# Surrogate-model predictions for possibly hypothetical materials (not first-principles results)

[ML-HSE06] ordered Hg0.125Cd0.875Te (F-43m, No. 216), tellurium interstitial (remark: further charges may be stable): (+/0) donor level above the valence band = 0.31 eV
[ML-r²SCAN with HSE06 band edges] Nd10S19 (P4_2/n, No. 86), sulfur-site fluorine (remark: further charges may be stable; 4f levels left out): (+/0) donor level above the valence band = 1.18 eV